Estimated by a model fitted to DFT

ML-r2SCAN+rVV10 gives Fd-3m Ca2Ta2O7(110) on F-43m CdSe(110) a work of separation of 0.42 J/m².
ML-r2SCAN+rVV10 predicts that hexagonal Zn(0001) on fcc Pt(111) has a work of separation of 3.41 J/m².
ML-r2SCAN+rVV10 predicts that hexagonal ScB2(11-20) on orthorhombic Pd3Te2(010) has a work of separation of 2.72 J/m².
ML-r2SCAN+rVV10 predicts that bcc Ta(110) on cubic GaSb(110) (remark: this method failed a lab check: work of separation) has a work of separation of 2.54 J/m².
ML-r2SCAN+rVV10 gives monoclinic MoO2(10-1) on aragonite-type NdBO3(011) (remark: this method failed a lab check: work of separation) a work of separation of 1.05 J/m².
ML-r2SCAN+rVV10 predicts that Ca(001) on N-ended Ta2N(0001) (ε-Fe2N structure) (remark: this method has passed no lab check, and failed one on pairs that react) has a work of separation of 2.48 J/m².
ML-r2SCAN+rVV10 predicts that P63/mmc Cd(0001) on Pm-3m BaMoO3(111) has a work of separation of 1.62 J/m².
ML-r2SCAN+rVV10 gives MAX-phase Ti2AlN(10-10) on cubic GaSb(110) (remark: this method failed a lab check: work of separation) a work of separation of 1.05 J/m².
ML-r2SCAN+rVV10 gives CsCl-type TbZn(111) on cubic TmAu(100) a work of separation of 2.67 J/m².
ML-r2SCAN+rVV10 predicts that a Co(0001) coating on B-ended aluminium diboride-structured VB2(0001) (remark: this method has passed no lab check, and failed one on pairs that react) has a work of separation of 4.88 J/m².
ML-r2SCAN+rVV10 predicts that monoclinic V2Se9(110) on tetragonal PbClF(001) has a work of separation of 0.21 J/m².
ML-r2SCAN+rVV10 gives tetragonal NbP(001) on tetragonal Pd4S(110) a work of separation of 4.18 J/m².